These calculated values have been blurred a little, so none is exact

Crystal, System, Functional, Diffusion barrier (along [0 0 1]) [eV]
SnO2, "Cu_i in charge state +1, rutile", approximate r2SCAN, 0.07